This document contains no calculations or measurements, only machine-learned estimates of what each named method would give. Some random noise has been added.

According to surrogate HSE06, the complex binding energy for neutral defects (isolated defects minus complex) for Cr on Si's site next to Mn on Ge's site in zinc-blende SiGe (F-43m, an ordered alloy) equals 1.7 eV.
Next is the lithium–magnesium complex (Li$_{Si}$–Mg$_{Ge}$) in zinc-blende SiGe (chemically ordered alloy), where surrogate HSE06 puts the binding energy of the complex for neutral defects (energy released on pairing) at 2.17 eV.
The surrogate HSE06 prediction for the binding energy of the complex (positive = bound) for neutral defects of the Te<sub>Ge</sub>-Au<sub>i</sub> complex in α-Ge is about 0.9 eV.
The surrogate HSE06 data give the sequential binding energy (energy with which the preformed neutral cluster holds one further neutral interstitial) for a single Zn2V defect in diamond-cubic Ge with interstitial Li attached as 1.49 eV.
